ML-r2SCAN+rVV10 predicts that the (001) surface of WOsSe2S2 (Pmma) has an ionization potential of 5.3 eV. ML-r2SCAN+rVV10 predicts that the CsNaSnSbP(011) surface (P-1, no. 2) has an ionization potential of 3.2 eV. ML-r2SCAN+rVV10 gives the CaSc2Se4(100) surface (Pnma, no. 62) an ionization potential of 5.2 eV. ML-r2SCAN+rVV10 predicts that the WSbF6(0001) surface (P-3, no. 147) has an ionization potential of 5.2 eV. ML-r²SCAN gives the (010) surface of Cd5(BO3)3Cl (Cm) an ionization potential of 6.4 eV. ML-r2SCAN+U gives the Hg2CrO4(010) surface (C2/c, no. 15) an ionization potential of 7.0 eV. ML-r2SCAN+rVV10 gives the Tl2ThTe3(410) surface (Pnma, no. 62) an ionization potential of 4.8 eV. ML-r²SCAN gives the Rb3NbO4(010) surface (Pmn2_1, no. 31) an ionization potential of 4.1 eV. ML-r²SCAN predicts that the Ge2SeO6(10-11) surface (P-31m, no. 162) has an ionization potential of 7.1 eV. ML-r²SCAN gives the CaGa2Se4(0001) surface (P-3m1, no. 164) an ionization potential of 5.3 eV. ML-r²SCAN gives the GeO2(100) surface (C2/c, no. 15) an ionization potential of 8.4 eV. ML-r2SCAN+rVV10 predicts that the CdZnTeSe(11-20) surface (R3m, no. 160) has an ionization potential of 5.6 eV. ML-r²SCAN predicts that the CaGa2SiN4(101) surface (I-42m, no. 121) has an ionization potential of 3.7 eV. ML-r2SCAN+rVV10 predicts that the Cs3Sn2Hg3As4P(001) surface (C2/m, no. 12) has an ionization potential of 3.0 eV. ML-r²SCAN gives the (103) surface of CsRb2CdF5 (Immm) an ionization potential of 5.9 eV. ML-r2SCAN+rVV10 gives the K2Zn2Al7P9(010) surface (Imm2, no. 44) an ionization potential of 3.7 eV. ML-r²SCAN gives the Cu2ZrTeS2(11-2) surface (C2/m, no. 12) an ionization potential of 5.0 eV. ML-r²SCAN gives the Li4Pt3O8(0001) surface (R-3m, no. 166) an ionization potential of 3.8 eV. ML-r2SCAN+rVV10 gives the BiSbBr8(001) surface (P2, no. 3) an ionization potential of 7.4 eV. ML-r2SCAN+U predicts that the columbite CuNb2O6(211) surface has an ionization potential of 7.2 eV. ML-r²SCAN gives the ZrTiNb4O8N4(130) surface (C2/m, no. 12) an ionization potential of 6.2 eV. ML-r²SCAN predicts that the KScGeO4(010) surface (Pc, no. 7) has an ionization potential of 5.8 eV. ML-r2SCAN+rVV10 gives the orthorhombic KCaCl3(210) surface an ionization potential of 7.1 eV. ML-r2SCAN+rVV10 gives the GaAs(11-20) surface (P6_3mc, no. 186) an ionization potential of 5.2 eV. ML-r²SCAN gives the HgIn2Se3(100) surface (C2/m, no. 12) an ionization potential of 5.8 eV. ML-r²SCAN gives the (010) surface of CaHf4N6 (Cmcm) an ionization potential of 3.9 eV. ML-r²SCAN predicts that the (0001) surface of La3SbAs2Se9 (R-3) has an ionization potential of 5.6 eV. ML-r²SCAN predicts that the Bi4O5F2(10-1) surface (P2_1, no. 4) has an ionization potential of 5.5 eV. ML-r2SCAN+D4 gives the Sb2S3(010) surface (P2_1/c, no. 14) an ionization potential of 5.9 eV. ML-r²SCAN gives the Ba3GaN3(110) surface (P4/mmm, no. 123) an ionization potential of 2.4 eV. ML-r²SCAN predicts that the CaGa2N2(101) surface (Pnnm, no. 58) has an ionization potential of 3.3 eV. ML-r2SCAN+rVV10 predicts that the Sr9Y2O12(0001) surface (P-3m1, no. 164) has an ionization potential of 4.6 eV.